Estimates from a network trained on simulations for known or invented materials (not calculations)

Within ML-r²SCAN and HSE06, CaCoOS in P6₃mc is found to have a static permittivity of 9.6. Within ML-r²SCAN+rVV10 with HSE06 band edges, tetragonal BaZrN₂ (001) with a cubic SrS (100) overlayer is found to have a valence offset (film less substrate) of -1.10 eV. Within ML-r2SCAN, Ca2MgZn7 in P-4m2 is found to have a bulk modulus of 56 GPa. Ca2Lu4Mn2Se5S5 in I4/mcm (at 300 K) was studied in ML-r2SCAN, where its isotopically pure lattice thermal conductivity equals 1.57 W/(m K).